Within ML-r2SCAN, non-crystalline La-Si-Al-O (cation ratio La:Si:Al = 56:29:15) (remark: a learned potential made the glass) is found to have a formation energy of -3.4 eV/atom.
non-crystalline Si<sub>20.1</sub>La<sub>11.3</sub>Sc<sub>5.1</sub>O<sub>60.2</sub>N<sub>3.2</sub> was studied in ML-r2SCAN (remark: a learned potential made the glass), where its formation energy equals -3.2 eV/atom.
amorphous Ge27Si17As9Te30Se17 was studied in ML-r2SCAN+D3 (remark: a learned potential made the glass), where its formation energy equals 0.0 eV/atom.
non-crystalline tin-gallium-selenium (17 at.% Sn, 9 at.% Ga and 74 at.% Se) was studied in ML-r2SCAN+D3 (remark: a learned potential made the glass), where its formation energy equals -0.2 eV/atom.
Within ML-r2SCAN, non-crystalline Al-Y-Si-O (cation ratio Al:Y:Si = 54:29:17) (remark: a learned potential made the glass) is found to have a formation energy of -3.3 eV/atom.
Within ML-r2SCAN, amorphous Si74Sc14Y12 oxide (remark: a learned potential made the glass) is found to have a formation energy of -3.1 eV/atom.
non-crystalline Te-Y-Al-O (cation ratio Te:Y:Al = 55:37:8) was studied in ML-r2SCAN (remark: a learned potential made the glass), where its formation energy equals -2.3 eV/atom.
Within ML-r2SCAN, non-crystalline Si<sub>21.9</sub>Mg<sub>15.4</sub>Ti<sub>3.2</sub>O<sub>47</sub>N<sub>12.5</sub> (remark: a learned potential made the glass) is found to have a formation energy of -2.5 eV/atom.
Within ML-r2SCAN+D3, amorphous Ge35Sb17Si34Te14 (remark: a learned potential made the glass) is found to have a formation energy of 0.0 eV/atom.
Within ML-r2SCAN, amorphous Si-Mg-Y-O-N (cation ratio Si:Mg:Y = 77:12:11, N/(N+O) = 0.3) (remark: a learned potential made the glass) is found to have a formation energy of -2.4 eV/atom.
non-crystalline germanium-arsenic-selenium (13 at.% Ge, 25 at.% As and 62 at.% Se) was studied in ML-r2SCAN+D3 (remark: a learned potential made the glass), where its formation energy equals -0.1 eV/atom.
non-crystalline tellurium-selenium (45 at.% Te and 55 at.% Se) was studied in ML-r2SCAN+D3 (remark: a learned potential made the glass), where its formation energy equals 0.1 eV/atom.
Within ML-r2SCAN, non-crystalline Al-Si-Sc-O (cation ratio Al:Si:Sc = 64:21:15) (remark: a learned potential made the glass) is found to have a formation energy of -3.2 eV/atom.
non-crystalline Ti-Al-O (cation ratio Ti:Al = 64:36) was studied in ML-r2SCAN (remark: a learned potential made the glass), where its formation energy equals -2.9 eV/atom.
amorphous Si46Mg29Y17Ti8 oxynitride with 31% N was studied in ML-r2SCAN (remark: a learned potential made the glass), where its formation energy equals -2.5 eV/atom.
Within ML-r2SCAN, non-crystalline Al<sub>19.9</sub>Si<sub>15.4</sub>Ti<sub>2.2</sub>O<sub>57.5</sub>N<sub>5</sub> (remark: a learned potential made the glass) is found to have a formation energy of -2.9 eV/atom.
non-crystalline Mg-Al-Si-O (cation ratio Mg:Al:Si = 64:27:9) was studied in ML-r2SCAN (remark: a learned potential made the glass), where its formation energy equals -2.9 eV/atom.
Within ML-r2SCAN+D3, non-crystalline arsenic-antimony-selenium (9 at.% As, 9 at.% Sb and 82 at.% Se) (remark: a learned potential made the glass) is found to have a formation energy of 0.0 eV/atom.
non-crystalline Si<sub>22.1</sub>Al<sub>18.1</sub>O<sub>36.5</sub>N<sub>23.3</sub> was studied in ML-r2SCAN (remark: a learned potential made the glass), where its formation energy equals -2.2 eV/atom.
Within ML-r2SCAN+D3, non-crystalline selenium-sulfur (64 at.% Se and 36 at.% S) (remark: a learned potential made the glass) is found to have a formation energy of 0.1 eV/atom.
Within ML-r2SCAN+D3, non-crystalline germanium-silicon-tellurium-selenium (27 at.% Ge, 13 at.% Si, 12 at.% Te and 48 at.% Se) (remark: a learned potential made the glass) is found to have a formation energy of -0.2 eV/atom.
amorphous As38Ga11Si15Te36 was studied in ML-r2SCAN+D3 (remark: a learned potential made the glass), where its formation energy equals 0.0 eV/atom.
Within ML-r2SCAN+D3, amorphous Ge33Sb45S22 (remark: a learned potential made the glass) is found to have a formation energy of 0.0 eV/atom.
Within ML-r2SCAN, non-crystalline (Sc<sub>0.63</sub>Al<sub>0.19</sub>Ga<sub>0.18</sub>)<sub>2</sub>O<sub>3</sub> (remark: a learned potential made the glass) is found to have a formation energy of -3.2 eV/atom.